# Estimates from a network trained on simulations

compound; space group; system; functional; remark; ionization potential [eV]
Cu2Se3; Fdd2; (111) surface; ML-r2SCAN+rVV10; -; 4.95
In2ZnP2Br2(0 1 0) slab; Pmn2_1; -; ML-r²SCAN; -; 6.47
AuTlI3(1 1 1) slab; I-4; -; ML-r2SCAN+rVV10; -; 6.00
CuBiSrS3(1 0 3) slab; P2_1/m; -; ML-r2SCAN+rVV10; -; 3.96
C8H6IN3(1 3 -1) slab; C2; -; ML-r2SCAN+rVV10; -; 5.57
Sb2O3; R3m; (11-20) surface; ML-r2SCAN+rVV10; -; 5.76
K3AsTeSeS2(1 0 0) slab; P2_1/c; -; ML-r²SCAN; -; 4.93
Co2TeO6; P321; (10-10) surface; ML-r2SCAN+U+rVV10; -; 7.30
ReTa4Cs5OF28(0 1 -2) slab; P1; -; ML-r²SCAN; -; 5.85
AlInN2(1 1 2) slab; P-4m2; -; ML-r2SCAN+rVV10; -; 5.60
Pa2RbCsTe6(0 2 1) slab; Cmmm; -; ML-r2SCAN+rVV10; -; 4.51
Cu3HoPb2Sr2O8(1 0 1) slab; P4/mmm; -; ML-r2SCAN+rVV10; 4f levels left out; 4.07